crystal  symmetry  method  conduction-band effective mass [m_0]
K2Ga4Ge4IrO17  Pmm2  ML-r2SCAN  6.4
RbTeIO₆  P312, No. 149  ML-r2SCAN  0.92
Ba4Sn11IrO16  P1  ML-r2SCAN  4.6
Sr₃As₂ (strontium arsenide)  P6₂22, No. 180  ML-r2SCAN+rVV10  0.218
Na₂CdPtO₄  P2/m, No. 10  ML-r2SCAN  0.83
P3H14N3F16  Cc  ML-r2SCAN+rVV10  0.84
K₃TlSe₃O₁₂  P1, No. 1  ML-r2SCAN  0.84
CuGe₃S₈F₄₈  C2/m, No. 12  ML-r2SCAN+rVV10  34
LiHfPdIn  F4̄3m, No. 216  ML-r2SCAN  0.92
In₂NpI₅Br  I4mm, No. 107  ML-r2SCAN+rVV10  9.9
SmTiO₂N  P2₁/m, No. 11  ML-r2SCAN  1.20
Th₃Sb₄  I4̄3d, No. 220  ML-r2SCAN  0.28